Throughout this document, values are a machine-learned model's estimates of what the named functional would produce, not calculations or measurements. Some random noise has been added.

For the relaxed interfacial work of separation for V(110) on LaInO3(100) (orthorhombic perovskite structure) with 10.6 atoms/nm² of P trapped beneath the film (remark: not checked against measurements), the ML-predicted r2SCAN value is 0.9 J/m².
In the ML-predicted r2SCAN description of Ag(111) on Mo-ended Mo3Si(001) (A15 structure) with 7.7e14 atoms/cm² of Mg between them (remark: not checked against measurements), the relaxed separation work is 1.81 J/m².
With ML-predicted r2SCAN, the relaxed adhesion energy (work per area to split the interface, minimized over which surface keeps the impurity) for TiAl(101) in contact with rutile-type IrO2(100) across an interface containing 2.8 F atoms per square nanometre (remark: not checked against measurements) is about 4.3 J/m2.
Question: For a film of Ru(0001) on β-YF3-type YF3(001) with B at 1/4 monolayer coverage at the interface (remark: not checked against measurements), what is the work of adhesion (energy per area to part the interface into relaxed surfaces, leaving the impurity where the energy is lower) in ML-predicted r2SCAN? Answer: about 0.8 J/m2.
System: the Au(001)/Pd2Si(11-21) (Fe2P structure) junction incorporating 1/2 ML of Mn (remark: this method has passed no lab check, and failed one on pairs that react); functional: ML-predicted r2SCAN+rVV10; work of separation (relaxed, with the impurity staying on whichever surface gives the lower energy): 3.30 J/m2.
The predicted interfacial work of separation for an overlayer of Ta(110) on MoSi-ended Mo3Si(001) (A15 structure) with 1.00 ML of Si at the buried interface (remark: not checked against measurements), using ML-predicted r2SCAN, is 3.1 J/m2.
If you need the relaxed work of adhesion for RuAl(110) on CrB-type NbB(111) with 8.1e14 atoms/cm² of O trapped beneath the film (remark: not checked against measurements), ML-predicted r2SCAN gives 1.97 J/m².
ML-predicted r2SCAN predicts the relaxed work of adhesion for Au(111) on Ti-ended aluminium diboride-type TiB2(0001) with 0.14 ML of Zr where the two meet (remark: not checked against measurements) to be about 4.1 J/m².
System: the Pb(001)/Si-ended Mo3Si(110) (A15 structure) boundary decorated with Mg at 0.88 monolayer coverage (remark: this method has passed no lab check, and failed one on pairs that react); functional: ML-predicted r2SCAN+rVV10; relaxed work of adhesion: 1.39 J/m².
Method: ML-predicted r2SCAN; property: relaxed work of adhesion; structure: YOF(0001) (rhombohedral oxyfluoride structure) covered first with an amount of B equivalent to 0.33 ML and then with CuAu(101) (remark: not checked against measurements); value: 0.1 J/m².
For Bi(0001) on Ti-ended aluminium diboride-type TiB2(0001) with C at 11.8 atoms per nm² trapped beneath the film (remark: this method has passed no lab check, and failed one on pairs that react), we find the ML-predicted r2SCAN+rVV10 relaxed separation work (lower of the values for leaving the impurity on the film or on the substrate) to be 0.5 J/m2.
